Surrogate-model predictions

Calculations on the 1NN complex of one W atom in place of a host Hf atom with the Fe interstitial in monoclinic HfO2 with ML-estimated HSE06 (remark: shallow levels aren't counted) yield a transition level above valence band (0/-1) of 4.66 eV.